These calculated values have been blurred a little, so none is exact

Compound & Symmetry & System & Functional & Result \\
\hline
monoclinic HfO$_2$ & - & complex of a Mg substitutional on Hf and a N substitutional on O & approximate DFT-HSE06 & trap level E$_t$ − E$_v$ (0/3-) 2.51 eV \\
baddeleyite (ZrO$_2$) & - & complex of a Ge substitutional on Zr and a Ti substitutional on Zr & approximate DFT-HSE06 & pairing energy (isolated defects minus complex) for neutral pair from neutral constituents 0.28 eV \\
corundum Al$_2$O$_3$ & R$\bar{3}$c & Br$_\text{i}$ migration, +1 charge state & approximate DFT-HSE06 & energy barrier for three-dimensional migration 1.31 eV \\